Neural-network predictions for known or invented materials:

## zinc manganese ruthenium oxide (ZnMnRuO₆) [P4₂nm, No. 102]
ML-r2SCAN+U results
average electron effective mass: 3 m_e